Sr4Ge3Si in Pmm2, No. 25 by ML-r²SCAN => longitudinal wave speed cL 4.41 km s⁻¹